1. AlAs/ZnSe heterojunction (substrate: GaAs(001)): ML-HSE06 + spin-orbit coupling (remark: this method failed a lab check) CBO (ZnSe relative to AlAs) -0.14 eV
2. TaMnTlSe3 [Cmcm]: ML-r2SCAN enthalpy of formation -0.76 eV atom⁻¹
3. Ge0.875Si0.125/Ge heterojunction (substrate: GaAs(001)): ML-HSE06 + spin-orbit coupling (remark: this method failed a lab check) VBO (Si0.125Ge0.875 relative to Ge) -0.11 eV
4. Te2H17C9Br [P-1]: ML-r²SCAN+rVV10 enthalpy of formation -0.13 eV atom⁻¹